ML-HSE06 predicts that TlGe$_3$SbTe$_5$ (space group R3m, no. 160) has a predicted E$_g$^SOC of 0.48 eV. ML-HSE06 gives Se$_3$Sn$_2$ (space group P$\bar{3}$m1, no. 164) a predicted E$_g$^SOC of 0.00 eV. ML-r2SCAN predicts that Pt3Hg2Zn (space group Cmcm) has a predicted E$_g$^SOC of 0.00 eV. ML-r2SCAN+rVV10 predicts that the samarium nickel antimonide Sm$_6$NiSb$_2$ (space group P$\bar{6}$2m, no. 189) (remark: 4f levels left out) has a predicted E$_g$^SOC of 0.00 eV. ML-r2SCAN gives Hf3RhPd12 (space group P4/mmm) a predicted E$_g$^SOC of 0.00 eV. ML-r2SCAN+U gives the calcium nickel palladium oxide CaNiPdO$_4$ (space group Imma, no. 74) a predicted E$_g$^SOC of 0.66 eV. ML-r2SCAN predicts that the yttrium scandium tungsten oxide YScWO$_6$ (space group P$\bar{3}$1c, no. 163) has a predicted E$_g$^SOC of 3.64 eV. ML-HSE06 predicts that Sr3PAs (space group Pnma) has a predicted E$_g$^SOC of 1.66 eV. ML-r2SCAN predicts that AcBaReO6 (space group P312) has a predicted E$_g$^SOC of 2.30 eV. ML-r2SCAN+rVV10 predicts that the rhodium molybdenum selenide RhMo$_2$Se$_6$ (space group C2/m, no. 12) has a predicted E$_g$^SOC of 0.00 eV. ML-r2SCAN predicts that HfTiO4 (space group I41md) has a predicted E$_g$^SOC of 2.83 eV. ML-r2SCAN+rVV10 predicts that H$_{15}$C$_9$SN$_5$Cl$_2$ (space group Cmcm, no. 63) has a predicted E$_g$^SOC of 2.35 eV. ML-HSE06 predicts that the gallium telluride Ga$_4$Te$_3$ (space group Pnnm, no. 58) has a predicted E$_g$^SOC of 0.57 eV. ML-r2SCAN+rVV10 gives Nb$_2$Se$_8$I (space group I422, no. 97) a predicted E$_g$^SOC of 0.05 eV. ML-r2SCAN gives the zirconium cobalt phosphide Zr$_9$Co$_2$P$_4$ (space group P4/mbm, no. 127) a predicted E$_g$^SOC of 0.00 eV. ML-HSE06 predicts that AgGe$_{12}$Si$_{16}$As$_3$ (space group P1, no. 1) has a predicted E$_g$^SOC of 0.49 eV.